Rough figures, taken from calculations and perturbed at random

crystal; symmetry; system; functional; remark; result
Hf0.5Zr0.5O2 in hafnia's polar orthorhombic form, with Hf and Zr in alternate (001) planes; -; Na interstitial with charge +1; approximate r2SCAN; -; migration barrier (along [1 0 0]) 2.35 eV
bixbyite In2O3; -; Zr substituting for In paired with interstitial H; approximate HSE06; -; complex binding energy with E_F at the conduction band's bottom -0.26 eV
diamond cubic Si; Fd-3m; first-neighbour pair formed by substitutional Zn on the Si site and a single Ge atom replacing Si; approximate HSE06; -; E_B (neutral) -0.1 eV
wurtzite GaN; -; substitutional arsenic on the nitrogen sublattice paired with tin replacing a gallium atom; approximate HSE06; -; binding energy with pair and constituents neutral -0.15 eV
beta-Si3N4; -; B_Si-C_Si pair; approximate HSE06; -; ε(0/-1) above the valence band maximum 1.38 eV
HfSiO4; I41/amd; Ti replacing a Hf atom beside P in place of one Si atom; approximate HSE06; P_Si–Ti_Hf(-5) may not be converged; -3/-5 level relative to the VBM 6.39 eV
orthorhombic Si2N2O; -; O on N's site next to interstitial H; approximate HSE06; the host may rearrange around O_N–H_i(-2); location of ε(0/-2) above the valence band edge 5.92 eV
Ta; Im-3m; Ag_Ta bound to a nearest-neighbour Ta vacancy, bcc; approximate r2SCAN; -; migration enthalpy (in all three dimensions) 1.41 eV